Approximate values: calculated results with some random noise added.

The entry for In0.25Al0.75As0.4375P0.5625/AlAs0.625P0.375 on GaAs(001) records the approximate HSE06 + spin-orbit coupling valence band offset of In0.25Al0.75As0.4375P0.5625 with respect to AlAs0.625P0.375 as -0.1 eV.
Using approximate HSE06 + spin-orbit coupling, we find that the valence band offset of Al0.3125Ga0.6875As0.1875Sb0.8125 with respect to MgS0.4375Te0.5625 for Al0.3125Ga0.6875As0.1875Sb0.8125/MgS0.4375Te0.5625 on GaSb(110) is about 1.63 eV.
The approximate HSE06 + spin-orbit coupling data give the valence band offset of GaN with respect to In0.125Al0.875N for a GaN/InxAl1−xN (x = 0.125) heterostructure on AlN(0001) (remark: this method failed a lab check: barrier for holes) as about 0.47 eV.
As for β-AlGaO3/β-Al0.25In0.5Ga1.25O3 on β-Ga2O3(010) (remark: this method failed a lab check: barrier for holes), the valence band offset of β-AlGaO3 with respect to β-Al0.25In0.5Ga1.25O3 with approximate dielectric-dependent hybrid + spin-orbit coupling comes out at -0.05 eV.
Result for InAs/In0.6875Ga0.3125As0.6875Sb0.3125 on InAs(001), approximate HSE06 + spin-orbit coupling level, valence band offset of InAs with respect to In0.6875Ga0.3125As0.6875Sb0.3125: -0.1 eV.
With the approximate HSE06 + spin-orbit coupling functional, the valence band offset of Si0.15625Ge0.84375 with respect to Si0.03125Ge0.96875 for a Si1−xGex (x = 0.84375)/Si1−xGex (x = 0.96875) heterostructure on Si0.125Ge0.875(001) works out to about -0.1 eV.
The approximate HSE06 + spin-orbit coupling functional places the valence band offset of Mg0.375Zn0.625O with respect to Cd0.1875Zn0.8125O for a MgxZn1−xO (x = 0.375)/CdxZn1−xO (x = 0.1875) heterostructure on ZnO(0001) (remark: this method failed a lab check: barrier for holes) at about -0.1 eV.
For the valence band offset of InP with respect to In0.375Al0.1875Ga0.4375As of an InP/In0.375Al0.1875Ga0.4375As heterostructure on InP(001), approximate HSE06 + spin-orbit coupling yields about -0.35 eV.
If approximate HSE06 + spin-orbit coupling is used for a GaAs1−xSbx (x = 0.3125)/In0.625Al0.3125Ga0.0625As heterostructure on In0.875Al0.125P(001), the resulting valence band offset of GaAs0.6875Sb0.3125 with respect to In0.625Al0.3125Ga0.0625As is 0.6 eV.
Within the approximate dielectric-dependent hybrid + spin-orbit coupling approximation, the valence band offset of Y0.5Bi0.5Sc0.5In0.5O3 with respect to AgTaO3 for Y0.5Bi0.5Sc0.5In0.5O3/AgTaO3 on AgTaO3(001) takes the value 0.4 eV.
This section concerns a Si1−xGex (x = 0.9375)/Si1−xGex (x = 0.6875) heterostructure on Ge(110), whose valence band offset of Si0.0625Ge0.9375 with respect to Si0.3125Ge0.6875 in approximate HSE06 + spin-orbit coupling is about 0.27 eV.
If approximate HSE06 + spin-orbit coupling is used for a GaSb/In0.5625Ga0.4375As0.625Sb0.375 heterostructure on GaSb(110), the resulting valence band offset of GaSb with respect to In0.5625Ga0.4375As0.625Sb0.375 is 0.21 eV.
Using approximate HSE06 + spin-orbit coupling, we find that the valence band offset of MgS0.8125Se0.1875 with respect to Ge0.90625Sn0.09375 for a MgS1−xSex (x = 0.1875)/Ge1−xSnx (x = 0.09375) heterostructure on Ge(110) is about -3.11 eV.
